monolayer Bi2Te3 on Bi(01-12) was studied in ML-r2SCAN+rVV10, where its work of adhesion W_adh for rigid separation equals 0.35 J/m2.
the ML GaS/NiSi2(110) interface was studied in ML-r2SCAN+rVV10, where its work of adhesion W_adh for rigid separation equals 0.31 J/m2.
Within ML-r2SCAN+rVV10, monolayer InSe on Mo(111) is found to have a work of adhesion W_adh for rigid separation of 4.24 J/m2.
the ML antimonene/Ni(100) interface was studied in ML-r2SCAN+rVV10, where its work of adhesion W_adh for rigid separation equals 1.97 J/m2.
the ML α-In2Se3 (octahedral In down)/NbC(100) interface was studied in ML-r2SCAN+rVV10, where its work of adhesion W_adh for rigid separation equals 0.87 J/m2.
Within ML-r2SCAN+rVV10, the ML SnS2/AuAl2(111) interface is found to have a work of adhesion W_adh for rigid separation of 3.06 J/m2.
Within ML-r2SCAN+rVV10, the ML SnS2/Ag(110) interface is found to have a work of adhesion W_adh for rigid separation of 0.93 J/m2.
the ML TiS3/Os(0001) interface was studied in ML-r2SCAN+rVV10, where its work of adhesion W_adh for rigid separation equals 2.99 J/m2.
Within ML-r2SCAN+rVV10, monolayer ZrS2 on PdBi2 is found to have a work of adhesion W_adh for rigid separation of 0.47 J/m2.
Within ML-r2SCAN+rVV10, the ML WS2/In(101) interface is found to have a work of adhesion W_adh for rigid separation of 0.40 J/m2.
the ML SnS/Re(0001) interface was studied in ML-r2SCAN+rVV10, where its work of adhesion W_adh for rigid separation equals 2.66 J/m2.
Within ML-r2SCAN+rVV10, the ML Bi2Te3/IrO2(110) interface is found to have a work of adhesion W_adh for rigid separation of 1.39 J/m2.
Within ML-r2SCAN+rVV10, the ML MoSSe (S side down)/In(001) interface is found to have a work of adhesion W_adh for rigid separation of 0.45 J/m2.
Within ML-r2SCAN+rVV10, the ML Sb2Te3/VTe2 interface is found to have a work of adhesion W_adh for rigid separation of 0.27 J/m2.
Within ML-r2SCAN+rVV10, the ML PbI2/graphite interface is found to have a work of adhesion W_adh for rigid separation of 0.21 J/m2.
the ML MoSe2/PdBi2 interface was studied in ML-r2SCAN+rVV10, where its work of adhesion W_adh for rigid separation equals 0.36 J/m2.
Within ML-r2SCAN+rVV10, the ML MoSSe (Se side down)/HfSiS interface is found to have a work of adhesion W_adh for rigid separation of 0.30 J/m2.
the ML HfSe2/Tl(10-10) interface was studied in ML-r2SCAN+rVV10, where its work of adhesion W_adh for rigid separation equals 0.48 J/m2.
Within ML-r2SCAN+rVV10, monolayer GaTe on TiSe2 is found to have a work of adhesion W_adh for rigid separation of 0.25 J/m2.
the ML WSi2N4/Fe(110) interface was studied in ML-r2SCAN+rVV10, where its work of adhesion W_adh for rigid separation equals 0.44 J/m2.
Within ML-r2SCAN+rVV10, the ML PtSe2/TiTe2 interface is found to have a work of adhesion W_adh for rigid separation of 0.28 J/m2.
Within ML-r2SCAN+rVV10, monolayer WS2 on CoSi2(110) is found to have a work of adhesion W_adh for rigid separation of 0.45 J/m2.
Within ML-r2SCAN+rVV10, the ML SnS2/Au(110) interface is found to have a work of adhesion W_adh for rigid separation of 0.82 J/m2.
the ML MoSSe (S side down)/NbN(100) interface was studied in ML-r2SCAN+rVV10, where its work of adhesion W_adh for rigid separation equals 1.33 J/m2.
monolayer GaSe on TaC(100) was studied in ML-r2SCAN+rVV10, where its work of adhesion W_adh for rigid separation equals 0.61 J/m2.
the ML PbI2/Mo(110) interface was studied in ML-r2SCAN+rVV10, where its work of adhesion W_adh for rigid separation equals 2.13 J/m2.
monolayer GeSe on Rh(110) was studied in ML-r2SCAN+rVV10, where its work of adhesion W_adh for rigid separation equals 4.48 J/m2.
Within ML-r2SCAN+rVV10, monolayer GaTe on Nb2CS2 is found to have a work of adhesion W_adh for rigid separation of 0.27 J/m2.
Within ML-r2SCAN+rVV10, the ML PtSe2/ZrC(100) interface is found to have a work of adhesion W_adh for rigid separation of 0.78 J/m2.
Within ML-r2SCAN+rVV10, the ML WS2/Sb(0001) interface is found to have a work of adhesion W_adh for rigid separation of 0.25 J/m2.
monolayer GaTe on Ca2N was studied in ML-r2SCAN+rVV10, where its work of adhesion W_adh for rigid separation equals 1.48 J/m2.
Within ML-r2SCAN+rVV10, the ML GaS/Ru(11-20) interface is found to have a work of adhesion W_adh for rigid separation of 1.66 J/m2.